Estimates for ideal, clean interfaces

With ML-estimated r²SCAN+rVV10, we obtain for I4122 CdAs2(100) on P63/mmc GaS(0001) a work of interfacial separation of 0.35 J/m².